Values estimated by a neural network for real and hypothetical materials (not calculations):

Calculations on PbDy2Te4 (P2/m) with ML-r²SCAN yield an electronic contribution to the dielectric constant of 9.4.